Estimates for ideal, clean interfaces

Compound, Theory, Remark, W_sep [J/m²]
Pnma TiSi(001) on R-3m RbLuO2(10-14), ML-predicted r2SCAN+rVV10, this method failed a lab check: work of separation, 1.29
Pm-3n V3Si(111) on Cmcm InVO4(010), ML-predicted r2SCAN+rVV10, this method failed a lab check: work of separation, 2.68
tetragonal FeNi(001) on a β′-TaRu(101) substrate, ML-predicted r2SCAN+rVV10, -, 4.78
cubic LiCl(100) on a tetragonal LaOCl(001) substrate, ML-predicted r2SCAN+rVV10, -, 0.21
P63/mmc Zr(10-10) on Pna21 CdP2(100), ML-predicted r2SCAN+rVV10, this method failed a lab check: work of separation, 2.56
Fm-3m PbTe(100) on P-4m2 InGaSb2(001) [zincblende (100)], ML-predicted r2SCAN+rVV10, -, 0.7
orthorhombic FeSe2(101) on a cubic TiNiSn(110) substrate, ML-predicted r2SCAN+rVV10, -, 2.36
P213 CoSi(111) on P63/mmc Mg(10-10), ML-predicted r2SCAN+rVV10, -, 2.75
cubic NaF(100) on a rock-salt LiF(100) substrate, ML-predicted r2SCAN+rVV10, -, 0.29
tetragonal Ta2B(001) on a tetragonal CuAl2(110) substrate, ML-predicted r2SCAN+rVV10, -, 3.62
rhombohedral B13C2(0001) on a hexagonal WS2(0001) substrate, ML-predicted r2SCAN+rVV10, this method failed a lab check: work of separation, 0.99
film of Pb(001) on PbWO4(101), ML-predicted r2SCAN+rVV10, this method failed a lab check: a work of adhesion's change between two substrates, 0.4
hexagonal ZnO(0001)A on a hexagonal Al5C3N(0001) substrate, ML-predicted r2SCAN+rVV10, -, 2.68
I4/mcm CoSn2(101) on Fm-3m DyH2(110), ML-predicted r2SCAN+rVV10, -, 1.41
orthorhombic GaO2H(100) on a monoclinic Ga4GeO8(001) substrate, ML-predicted r2SCAN+rVV10, -, 0.95
tetragonal NbTe4(100) on a cubic YZn(110) substrate, ML-predicted r2SCAN+rVV10, -, 1.82
Pm-3m CoGa(111) on Pm-3m AuZn(111), ML-predicted r2SCAN+rVV10, -, 3.21
hexagonal Zr5Ge3(10-10) on a cubic MgAl2O4(110) substrate, ML-predicted r2SCAN+rVV10, this method failed a lab check: work of separation, 2.53
413 MAX phase AlTi4N3(0001) on a M-LiTa3O8(110) substrate, ML-predicted r2SCAN+rVV10, this method failed a lab check: work of separation, 2.62
cubic PbS(100) on a hexagonal YCuO2(11-22) substrate, ML-predicted r2SCAN+rVV10, -, 0.84
film of Ir(001) on ε-TaN-structured TaN(10−11), ML-predicted r2SCAN+rVV10, "this method has passed no lab check, and failed one on pairs that react", 4.35
cubic YB12(111) on a hcp Os(0001) substrate, ML-predicted r2SCAN+rVV10, -, 6.32
A15 Nb3Au(100) on a NaTl-type LiGa(111) substrate, ML-predicted r2SCAN+rVV10, -, 2.25
hexagonal Re(10-10) on a rhombohedral TlBiTe2(0001) substrate, ML-predicted r2SCAN+rVV10, this method failed a lab check: work of separation, 1.18